These notes report only estimates from a machine-learned model of what the named methods would give, not calculations or measurements. Some random noise has been added.

The predicted binding energy (separated minus paired, all defects neutral) for the nearest-neighbour configuration of interstitial Na and the C-on-F substitution in fluorite CaF2, using surrogate HSE06, is 3.9 eV.
Surrogate HSE06 puts the binding energy (neutral pair relative to its separate neutral parts, positive if bound) for a pair of adjacent defects in SrTiO3 comprising a vacancy on the O sublattice and vanadium at an interstitial site at about 1.0 eV.
This section concerns Fe occupying one Zn site immediately neighbouring As occupying one Se site in zinc-blende ZnSe, whose complex binding energy (sum of the two neutral formation energies minus that of the neutral pair) in surrogate HSE06 is 2.8 eV.
Density functional theory with surrogate HSE06 puts the binding energy (drop in energy from two distant neutral defects to one neutral pair) for a single In atom replacing Ga next to Sb substituting for O in Ga2O3 (C2/m) at -0.75 eV.
Based on surrogate HSE06, the pair dissociation energy (energy needed to split the neutral pair into isolated neutral defects) for a single Fe interstitial directly beside a single Li atom replacing Zn in ZnSe (F-43m) is estimated at about 2.8 eV.
In surrogate HSE06, the defect-defect binding energy associated with the nearest-neighbour pair of one Co atom in an interstitial position and one Ru atom in an interstitial position in diamond (remark: all defects neutral) is 3.8 eV.
Estimated defect-defect binding energy for a complex of an extra W atom between lattice sites and the Cu interstitial at nearest-neighbour separation in zinc-blende GaP (remark: all defects neutral) (surrogate HSE06): about 0.5 eV.
For reference, the surrogate HSE06 neutral binding energy (referenced to the two isolated neutral defects, positive if pairing is favoured) for the 1NN complex of H occupying one Se site with one Hf atom adsorbed on the sheet in monolayer MoSe2 is 1.55 eV.
In the case of an extra W atom between lattice sites directly beside interstitial O in GaP (F-43m), the neutral-state binding energy from surrogate HSE06 is 1.03 eV.
